Values estimated by a neural network for real and hypothetical materials (not calculations)

We ran ML-r2SCAN on BaCr$_2$AsO$_{10}$ (P$\bar{1}$, #2) and found that its effective hole mass is 15.7 m_e.

When ordered YSi$_{2.625}$Ge$_{0.375}$P$_5$ (C2, #5) is calculated with ML-r2SCAN, the effective hole mass is 1.37 m_e.

We ran ML-r2SCAN on ordered Rb$_{0.5}$K$_{3.5}$SiO$_4$ (C2/m, #12) and found that its effective hole mass is 11.8 m_e.

When TiV4Bi4Ru3O24 (Pc) is calculated with ML-r2SCAN+U, the effective hole mass is 8.4 m_e.

We ran ML-r2SCAN+rVV10 on TlC$_4$P$_{10}$H$_{10}$Br$_2$ (Cm, #8) and found that its effective hole mass is 2.72 m_e.

When Tb$_5$Br$_6$N$_2$Cl$_3$ (C2/m, #12) is calculated with ML-r2SCAN+rVV10, the effective hole mass is 3.2 m_e.

We ran ML-r2SCAN+rVV10 on Fr$_3$CsBr$_2$Cl$_2$ (P4/mmm, #123) and found that its effective hole mass is 2.74 m_e.

We ran ML-r2SCAN+rVV10 on KInTeI$_6$ (P312, #149) and found that its effective hole mass is 4.6 m_e.

We ran ML-r2SCAN on SrCa2SbAs (P4/mmm) and found that its effective hole mass is 0.35 m_e.

When CuBe$_4$CoO$_6$ (R3m, #160) is calculated with ML-r2SCAN+U, the effective hole mass is 4.6 m_e.

When Rb$_2$Sr$_2$ZnSiS$_6$ (P2$_1$/c, #14) is calculated with ML-r2SCAN+rVV10, the effective hole mass is 3.3 m_e.

When Cs$_2$AgNO$_4$ (P2$_1$/m, #11) is calculated with ML-r2SCAN, the effective hole mass is 3.18 m_e.